Surrogate-model predictions

| compound | method | remark | ideal work of separation [J m-2] |
|---|---|---|---|
| Na(110) coating on Sr-terminated SrZrO3(101) (orthorhombic perovskite structure) | surrogate r2SCAN+rVV10 | this method failed a lab check: a work of adhesion's change between two substrates | 0.5 |
| Mo2N(100) covered by Pt3Ge2(001) | surrogate r2SCAN+rVV10 | - | 2.4 |
| LaRu2(100) covered by NbAu2(10-10) | surrogate r2SCAN+rVV10 | - | 4.2 |
| RbDyO2(0001) covered by ScN(100) | surrogate r2SCAN+rVV10 | - | 0.3 |
| SnF4(001) covered by Rb2Se3(010) | surrogate r2SCAN+rVV10 | - | 0.4 |
| YOF(01-12) covered by Ge2Sb2Te5(0001) | surrogate r2SCAN+rVV10 | - | 0.3 |
| Ru7B3(0001) covered by Zr(0001) | surrogate r2SCAN+rVV10 | - | 5.3 |
| CeO2(110) covered by SiC(110) (F-43m) | surrogate r2SCAN+rVV10 | - | 2.1 |
| RbTmS2(10-11) covered by Rh(110) | surrogate r2SCAN+rVV10 | this method failed a lab check: work of separation | 1.5 |
| Pnma Sr2Si(001) on Pmc21 AlGaN2(100) [wurtzite (11-20)] | surrogate r2SCAN+rVV10 | - | 1.5 |
| Ag3Sn(001) covered by SmRh(100) | surrogate r2SCAN+rVV10 | - | 2.8 |
| SrZn2P2(0001) covered by BiSe2(10-1) | surrogate r2SCAN+rVV10 | - | 0.7 |
| SrF2(110) covered by Co2B(101) | surrogate r2SCAN+rVV10 | this method failed a lab check: work of separation | 0.8 |
| Fm-3m Ir(100) on Pmn21 WTe2(001) | surrogate r2SCAN+rVV10 | - | 1.7 |
| TiAl(101) covered by CuSe2(010) | surrogate r2SCAN+rVV10 | - | 2.1 |
| Pt3Sn(111) coating on TiSi2(111) (C49 structure) | surrogate r2SCAN+rVV10 | this method has passed no lab check, and failed one on pairs that react | 3 |